# Predictions of a model fitted to DFT (not first-principles results)

ML-r²SCAN+rVV10 with HSE06 band edges run on Fm-3m HgF2(100) on P63/mmc CaIn2P2(0001) finished: valence offset (film less substrate) = -2.29 eV
ML-r²SCAN+rVV10 with HSE06 band edges run on La2SiO5(010) [P21/c]/Al2O3(0001) [R-3c] heterointerface finished: valence offset (film less substrate) = 0.39 eV